Surrogate-model predictions

formula & space group & system & theory & binding energy (positive if they attract) (In_Hf(-1) + v_Hf(-4) → In_Hf–v_Hf(-5)) [eV] \\
\hline
HfO2 & Pca21 & In on Hf's site next to a vacancy of Hf & estimated HSE06 & -0.46 \\